Calculated results with some random noise added

## wurtzite GaN, single B atom replacing Ga with the Ca-on-Ga substitution as its nearest neighbour
approximate HSE06 results
charge-neutral pair binding energy: 0.56 eV